ML estimates (not simulated directly).

crystal; space group; theory; remark; result
Lu3Cr/amorphous SiO2 gate stack; -; ML-r²SCAN; a learned potential made the glass; W_sep (unrelaxed) 3.4 J m⁻²
Cl6 Mg1 Ti1 Tl1; Cc, no. 9; ML-r2SCAN+U; -; shear modulus G 8 GPa
Fe5 Ge4 Ni3; P-3m1, no. 164; ML-r²SCAN; -; bulk modulus B0 158 GPa
β-(Al0.125Ga0.875)2O3/β-Al0.75In0.5Ga0.75O3 heterojunction on β-Al0.75Ga1.25O3(010); -; an ML model of a dielectric-dependent hybrid with spin–orbit coupling; this method failed a lab check; conduction-band edge of β-Al0.75In0.5Ga0.75O3 above that of β-Al0.25Ga1.75O3 -0.4 eV